Estimates, from a fitted model

Columns: ML-estimated compression modulus [GPa]; ML-estimated atomic volume [Å³ per atom]
Te3P2 | 27.5 27.5
SnCuCoFe | 140 13.52
AsO | 15.5 17.43
Be2Ca2NaF9 | 61 11.90
BClO | 10.4 18.66
CaSbSO | 46.4 21.2
hexagonal Ca1.13As0.9P0.1 (space group P63/mmc) | 49.6 25.4
As2Fe0.1Li0.6Sn1.9 | 44.4 24.5
Nb3Sn0.873Ge0.027 | 161 18.42
In2P | 50 24.3
SmSi0.03Al0.97In | 67 24.1
MnHf3O8 | 197 11.22
Ni2YbGe3 | 115 16.05
Ca4VBiO | 56 23.7
Ga3YO6 | 164 11.49
Cd0.3Zn2.625Ca0.081Mn0.069Al1.9Si3O12 | 178 9.73